Machine-learning estimates, not calculations

With estimated DFT-HSE06, we obtain for the (Ag_Zn + Sc_Zn) complex in zincite (ZnO) a binding energy E_b for Ag_Zn× + Sc_Zn• ⇌ (Ag_Zn-Sc_Zn)• (energy released on pairing) of 0.16 eV.
Calculations on the (Ga_O + Sn_Ga) complex in beta-Ga2O3 (C2/m, monoclinic) with ML-DFT-HSE06 (remark: shallow levels aren't counted) yield a (+/2+) charge transition level above the VBM of 2.57 eV.
With estimated DFT-HSE06, we obtain for the (P_Si + Pd_Si) complex in diamond cubic Si (Fd-3m, cubic) (remark: shallow levels aren't counted) a (0/+) charge transition level below the CBM of 0.59 eV.
Calculations on interstitial K (K_i) diffusion in cubic Ge (Fd-3m, cubic) (diamond-cubic, +1 charge state) with ML-estimated DFT-HSE06 yield a migration barrier of 1.36 eV.
With ML-DFT-HSE06, we obtain for Ni on Be's site next to interstitial H in wurtzite BeO (P63mc) (remark: shallow levels aren't counted) a (3−/2−) charge transition level below the CBM of 1.67 eV.
Calculations on the (Ca_In + K_i) complex in bixbyite In2O3 (Ia-3, cubic) with ML-estimated DFT-HSE06 yield a binding energy E_b for Ca_In′ + K_i• ⇌ (Ca_In-K_i)× (energy released on pairing) of 0.59 eV.
With ML-predicted DFT-HSE06, we obtain for the (F_As + Mg_Ga) complex in zinc-blende GaAs (F-43m, cubic) a binding energy E_b for neutral pair from neutral constituents (energy released on pairing) of 2.11 eV.
Calculations on the (As_La + Sn_Al) complex in rhombohedral LaAlO3 (R-3c, rhombohedral) with ML-estimated DFT-HSE06 yield a binding energy E_b for As_La•• + Sn_Al• ⇌ (As_La-Sn_Al)••• (energy released on pairing) of 0.02 eV.
Calculations on La on Zr's site next to interstitial Li in monoclinic ZrO2 (P21/c) with ML-DFT-HSE06 (remark: shallow levels aren't counted) yield a (0/+) charge transition level below the CBM of 4.61 eV.
With ML-DFT-HSE06, we obtain for the (B_Si + O_i) complex in α-quartz SiO2 a binding energy E_b for Fermi level in the middle of the gap (energy released on pairing) of 0.64 eV.
With surrogate DFT-r2SCAN, we obtain for interstitial Y (Y_i) diffusion in cubic CdTe (F-43m, cubic) (zinc-blende, +1 charge state) a migration barrier of 1.06 eV.
With estimated DFT-HSE06, we obtain for the complex formed by Be on a lattice site and vanadium in an interstitial position in cubic diamond (C) a binding energy E_b for Be_C′ + vanadium_i• ⇌ (Be_C-vanadium_i)× (energy released on pairing) of 4.81 eV.
With ML-predicted DFT-HSE06, we obtain for the (Ga_Mg + C_i) complex in periclase (MgO) a binding energy E_b for Ga_Mg• + C_i′ ⇌ (Ga_Mg-C_i)× (energy released on pairing) of 1.19 eV.
With estimated DFT-HSE06, we obtain for the (S_N + Li_i) complex in wurtzite AlN a binding energy E_b for S_N× + Li_i• ⇌ (S_N-Li_i)• (energy released on pairing) of 0.26 eV.
With ML-predicted DFT-HSE06, we obtain for the (Ag_Ga + Al_Ga) complex in CuAu-type In0.5Ga0.5As (ordered alloy phase) (remark: shallow levels aren't counted) a (−/0) charge transition level above the VBM of 0.11 eV.
Calculations on the (F_O + Ga_Zr) complex in monoclinic ordered Hf0.5Zr0.5O2 (Pc, monoclinic) (ordered alloy phase) with ML-predicted DFT-HSE06 (remark: shallow levels aren't counted) yield a (0/+) charge transition level above the VBM of 0.63 eV.
With surrogate DFT-HSE06, we obtain for the (Na_Al + F_i) complex in zinc-blende AlAs (F-43m, cubic) a binding energy E_b for neutral pair from neutral constituents (energy released on pairing) of 1.5 eV.
Calculations on the (B_In + Ti_In) complex in zinc-blende InP (F-43m, cubic) with ML-estimated DFT-HSE06 yield a binding energy E_b for Fermi level in the middle of the gap (energy released on pairing) of -0.04 eV.
Calculations on interstitial S (S_i) diffusion in rhombohedral LiTaO3 (R3c, rhombohedral) (rhombohedral, +2 charge state) with ML-DFT-r2SCAN yield a migration barrier of 1.31 eV.
Calculations on interstitial Cu next to interstitial F in α-Al2O3 (R-3c) with surrogate DFT-HSE06 (remark: shallow levels aren't counted) yield a (0/+) charge transition level above the VBM of 3.26 eV.
With ML-DFT-r2SCAN, we obtain for interstitial vanadium diffusion in cubic Y3Al5O12 (Ia-3d, cubic) (garnet, +5 charge state) a migration barrier of 1.38 eV.
Calculations on Zn-vacancy-assisted migration of Zn-site Ba in cubic ZnS (F-43m, cubic) (zinc-blende, -2 charge state) with ML-estimated DFT-HSE06 yield a migration barrier of 1.86 eV.
With ML-estimated DFT-HSE06, we obtain for Te on P's site next to Ti on Ga's site in zinc-blende GaP (F-43m) a binding energy E_b for Te_P• + Ti_Ga′ ⇌ (Te_P-Ti_Ga)× (energy released on pairing) of 0.83 eV.
Calculations on Al migration by the interstitial mechanism in SrTiO3 (I4/mcm) (tetragonal, charge +3) with ML-DFT-HSE06 yield a migration barrier of 0.93 eV.
Calculations on the (Ge_Ga + Mn_Ga) complex in wurtzite GaN with estimated DFT-HSE06 yield a binding energy E_b for neutral pair from neutral constituents (energy released on pairing) of 2.12 eV.
With surrogate DFT-r2SCAN, we obtain for Si-vacancy-assisted migration of Si-site Ga in orthorhombic NiSi (Pnma, orthorhombic) (orthorhombic) a migration barrier of 1.69 eV.
With ML-predicted DFT-HSE06, we obtain for Ba on Hf's site next to interstitial O in monoclinic HfO2 (P21/c) (remark: shallow levels aren't counted) a (2−/0) charge transition level above the VBM of 1.88 eV.
With surrogate DFT-HSE06, we obtain for the (P_C + Ni_i) complex in 4H-SiC (remark: shallow levels aren't counted) a (0/+) charge transition level above the VBM of 2.46 eV.
Calculations on the (C_La + Sn_La) complex in A-type La2O3 with surrogate DFT-HSE06 (remark: shallow levels aren't counted) yield a (2−/0) charge transition level above the VBM of 4.04 eV.
Calculations on the (Cl_i + F_i) complex in rutile GeO2 (P4_2/mnm, tetragonal) with surrogate DFT-HSE06 yield a binding energy E_b for Fermi level at the valence band maximum (energy released on pairing) of 0.64 eV.
With ML-estimated DFT-HSE06, we obtain for the (Ti_Ca + Zn_Ca) complex in α-CaF2 (remark: shallow levels aren't counted) a (+/2+) charge transition level below the CBM of 5.12 eV.
Calculations on the (Hf_Mo + P_S) complex in molybdenite (MoS2) (P6_3/mmc, hexagonal) with surrogate DFT-HSE06 yield a binding energy E_b for neutral pair from neutral constituents (energy released on pairing) of 0.4 eV.